Compound & Method & Remark & Energy of formation ΔE$_{f}$ [eV/atom] \\
\hline
amorphous As$_{51}$Ag$_{22}$S$_{27}$ & ML-r2SCAN+rVV10 & a learned potential made the glass & 0.04 \\
amorphous Zr$_{57}$H$_{43}$ (2.191 g/cm3) & ML-r2SCAN+rVV10 & a learned potential made the glass & -0.37 \\
amorphous C54Cu46 at 2.166 g/cm³ & ML-r2SCAN+rVV10 & a learned potential made the glass & 0.51 \\
amorphous Hf87Al13 oxynitride with 50% N & ML-r2SCAN+rVV10 & a learned potential made the glass & -2.64 \\
amorphous 67.4SiO$_{2}$-29ZrO$_{2}$-3.6P$_{2}$O$_{5}$ (mol%) & ML-r2SCAN+rVV10 & a learned potential made the glass & -3.09 \\
amorphous Ge$_{60}$Ag$_{9}$Te$_{26}$Se$_{5}$ & ML-r2SCAN+rVV10 & a learned potential made the glass & 0.12 \\
amorphous Si$_{0.85}$Ca$_{0.15}$O$_{1.147}$N$_{0.469}$ & ML-r2SCAN+rVV10 & a learned potential made the glass & -2.41 \\
amorphous 39.3Ga$_{2}$O$_{3}$-57.1ZnO-3.6Ta$_{2}$O$_{5}$ (mol%) & ML-r2SCAN+rVV10 & a learned potential made the glass & -1.93 \\
amorphous Ga$_{23}$Sb$_{40}$Te$_{37}$ & ML-r2SCAN+rVV10 & a learned potential made the glass & -0.09 \\
amorphous 78SiO$_{2}$-16.5Al$_{2}$O$_{3}$-5.5Y$_{2}$O$_{3}$ (mol%) & ML-r2SCAN+rVV10 & a learned potential made the glass & -3.09 \\
amorphous 54SiO$_{2}$-46CaO (mol%) & ML-r2SCAN+rVV10 & a learned potential made the glass & -3.20 \\
amorphous 35.1Ta$_{2}$O$_{5}$-64.9TeO$_{2}$ (mol%) & ML-r2SCAN+rVV10 & a learned potential made the glass & -2.17 \\
amorphous Ni55Au22B23 & ML-r2SCAN & a learned potential made the glass & -0.04 \\
amorphous Al71Sr29 oxynitride with 6% N & ML-r2SCAN+rVV10 & a learned potential made the glass & -3.13 \\
amorphous K$_{21}$S$_{17}$As$_{18}$Se$_{44}$ & ML-r2SCAN+rVV10 & a learned potential made the glass & -0.36 \\
amorphous Fe68B17Cr10Mo5 & ML-r2SCAN & a learned potential made the glass & 0.12 \\
amorphous 63.4ZnO-20.8TiO$_{2}$-9.3La$_{2}$O$_{3}$-6.6SnO$_{2}$ (mol%) & ML-r2SCAN+rVV10 & a learned potential made the glass & -2.41 \\
amorphous Ge$_{12}$S$_{88}$ & ML-r2SCAN+rVV10 & a learned potential made the glass & -0.04 \\
amorphous As$_{3}$S$_{33}$Te$_{64}$ & ML-r2SCAN+rVV10 & a learned potential made the glass & 0.13 \\
amorphous Si55Y45 oxynitride with 38% N & ML-r2SCAN+rVV10 & a learned potential made the glass & -2.64 \\
amorphous Ge46Te48Se6 & ML-r2SCAN+rVV10 & a learned potential made the glass & 0.04 \\
amorphous C$_{53}$H$_{24}$La$_{16}$N$_{7}$ (1.893 g/cm3) & ML-r2SCAN+rVV10 & a learned potential made the glass & -0.38 \\
amorphous 37Al$_{2}$O$_{3}$-31.1Ga$_{2}$O$_{3}$-31.9MgO (mol%) & ML-r2SCAN+rVV10 & a learned potential made the glass & -2.69 \\
amorphous B$_{37}$C$_{18}$N$_{33}$H$_{12}$ (2.396 g/cm3) & ML-r2SCAN+rVV10 & a learned potential made the glass & -0.48 \\